MnFeCaH<sub>6</sub> (P6<sub>3</sub>, No. 173) by ML-r2SCAN meta-GGA → cohesive energy 2.94 eV/atom
CdEuSbF (P4/nmm, No. 129) by ML-r2SCAN meta-GGA → isochoric specific heat at 298 K 0.235 J/(g K)
Ni<sub>5</sub>BaP<sub>2</sub> (Immm, No. 71) by ML-r2SCAN meta-GGA → reflectance (dip in reflectance) 39.3 %
NiRuTa<sub>4</sub> (I422, No. 97) by ML-r2SCAN meta-GGA → resistivity times mean free path along worst axis 15.5 ×10⁻¹⁶ Ω m²
MnFe3Sc4 (P4/mmm) by ML-r2SCAN meta-GGA → bulk over shear modulus 2.21
V<sub>2</sub>CaO<sub>4</sub> (C222<sub>1</sub>, No. 20) by ML-r2SCAN+U+rVV10 → largest atomic moment 1.47 μB
Ba2GaSiAg2Ge4 (P2/m) by ML-r2SCAN meta-GGA → interband ε2 (0.5 eV) 41.6
AuGa24B7N32 (P1) by ML-r2SCAN with spin–orbit coupling → conduction spin splitting coefficient α 0.0728 eV Å